At the ML-r²SCAN level, Ta2PdSi2 [C2/m] shows a bandwidth of hyperbolic dispersion of 0.000 eV. According to ML-r²SCAN, hexagonal Sc8Ta3Sn2Au2N5 [P-6m2] has a bandwidth of hyperbolic dispersion of 0.000 eV. At the ML-r²SCAN level, hexagonal TaHfCSb [P-6m2] shows a bandwidth of hyperbolic dispersion of 0.000 eV. According to ML-r²SCAN, La3Sc3Al11Fe3Ni [P3m1] has a bandwidth of hyperbolic dispersion of 0.000 eV. At the ML-r²SCAN level, hexagonal Hf6SiSe2 [P-62m] shows a bandwidth of hyperbolic dispersion of 0.000 eV. According to ML-r²SCAN, orthorhombic La7Ir2Zn2 [Cmmm] has a bandwidth of hyperbolic dispersion of 0.000 eV. At the ML-r²SCAN level, tetragonal Hf2Pd9Pt [P4/mmm] shows a bandwidth of hyperbolic dispersion of 0.000 eV. According to ML-r²SCAN, tetragonal SrRhCuMg2 [P4/nmm] has a bandwidth of hyperbolic dispersion of 0.000 eV.